compound; space group; case; method; remark; result
sodium metazirconate; P2₁/m; -; ML-r²SCAN; -; shear modulus 55 GPa
calcium nickel nitride (Ca₆NiN₅); Pm; -; ML-r2SCAN+U; -; predicted band gap 0.56 eV
Fr4CsBr5; I4/m; -; ML-HSE06; -; predicted band gap 5.09 eV
amorphous Ta78Nb14La8 oxide; -; -; ML-r2SCAN+rVV10; a learned potential made the glass; density 6.97 g/cm³
Al3V4Ga9O28; P-4m2; -; ML-r²SCAN; -; static dielectric constant 15.0
Mo-Cr-Ni-Ir compound MoCrNiIr; Pmmm; -; ML-r²SCAN; -; plasma frequency 5.30 eV
VGeFeAl; F-43m; -; ML-HSE06; -; predicted band gap 0.00 eV
Sc-Zn-Bi-Pd compound Sc₅Zn₆Bi₂Pd₁₀; Imm2; -; ML-r²SCAN; -; mean linear thermal expansion at 300 K 13.8 ppm/K
P-copper(I) tetrathiomolybdate; -; F_S, in the growth that favours it most; ML-r2SCAN+rVV10 with HSE06 band edges; further charges may be stable; formation energy with Fermi level in mid gap 1.49 eV
Sb₃Pb/a-ZrO₂ interface, interfacial oxygen 7 nm⁻²; -; -; ML-r²SCAN; a learned potential made the glass; unrelaxed work of separation 2.46 J/m²
a-B₂O₃–HfO₂–Ga₂O₃ (50.8 mol% B₂O₃, 38.7 mol% HfO₂, 10.5 mol% Ga₂O₃); -; -; ML-r2SCAN+rVV10; a learned potential made the glass; formation energy -2.78 eV/atom
CuPd (110) in contact with LaScO₃ (001); -; -; ML-r2SCAN+rVV10; this method failed a lab check; work of separation 1.44 J/m²
Co3FeGe2; Amm2; (010) surface; ML-r²SCAN; -; surface energy 1.47 J/m2
a-La₀.₄₂Si₀.₃Mg₀.₂₈O₁.₀₄N₀.₃₁; -; -; ML-HSE06; a learned potential made the glass; predicted gap with tail states 3.92 eV
cesium barium protactinium telluride (Cs₃Ba₂PaTe₆); C2/m; -; ML-GW (G0W0 from r2SCAN); -; predicted band gap 2.81 eV
zirconium sulfide (Zr₃S); Cmcm; (100)-oriented surface; ML-r²SCAN; -; work function 3.52 eV